Values estimated by a neural network for real and hypothetical materials

| Compound | Space group | Case | Theory | Result |
|---|---|---|---|---|
| orthorhombic LiMnScTe3 | Pmmn | - | ML-r²SCAN | effective hole mass 0.75 m_e |
| La2Hf2Co2GeO11 | C2/m | - | ML-r²SCAN+U | effective hole mass 5.9 m_e |
| cubic ordered K0.875Li0.125Ga | Pa-3 | - | ML-r²SCAN | effective hole mass 3.3 m_e |
| trigonal BiGaO6Te | P312 | - | ML-r²SCAN+U | effective hole mass 0.65 m_e |
| trigonal H9In7MgRb7Te7 | P3m1 | - | ML-r²SCAN+rVV10 | effective hole mass 1.81 m_e |
| cubic Br2Cl4Cs2Ti | Fm-3m | - | ML-r²SCAN+rVV10 | effective hole mass 1.77 m_e |
| CsYP2Se6 | P312 | carriers: holes | ML-HSE06 with spin-orbit coupling where it matters, averaged at 300 K, over all directions | direction-averaged hole mass from HSE06 2.17 m_e |
| monoclinic N3TeY | C2/c | - | ML-r²SCAN+rVV10, averaged at 300 K | average hole effective mass 1.18 m_e |
| orthorhombic Ag2BaCu2Se8Sm4Te2 | Cmcm | - | ML-r²SCAN+rVV10 | effective hole mass 0.74 m_e |
| monoclinic Ge3O8Zn2 | Cc | - | ML-r²SCAN | effective hole mass 4.3 m_e |
| monoclinic B2Ca3In4N12Si3 | Pc | - | an ML model of a calculation of effective masses (r²SCAN on HSE06's structure, without spin-orbit coupling) | average hole effective mass 2.54 m_e |
| orthorhombic HfNiO8Sr4 | Cmmm | - | ML-r²SCAN+U | effective hole mass 2.11 m_e |
| orthorhombic Ga3S10ScSiZn2 | C222_1 | - | ML-r²SCAN+rVV10 | effective hole mass 1.58 m_e |
| orthorhombic CaCl3FRb2 | Immm | - | ML-r²SCAN+rVV10 | effective hole mass 4.2 m_e |
| Cs2KIrCl6 | Fm-3m | - | ML-r²SCAN+rVV10 | effective hole mass 5.5 m_e |
| Na2Ni(C3H2O3N3)4·6H2O | P-1 | - | ML-r²SCAN+rVV10 | effective hole mass 13.2 m_e |